Crystal; Space group; Theory; ρ(300 K) [μΩ cm]
Zr3Ga21Co4Ru3; Pmmm, orthorhombic; ML-DFT (r2SCAN); 53
Ir3Mg2Bi; P-62m, hexagonal; ML-DFT (r2SCAN); 22
Zr4NiSb; P4/mcc, tetragonal; ML-DFT (r2SCAN); 93
CuBi2; C2/m, monoclinic; ML-PBEsol + SOC; 31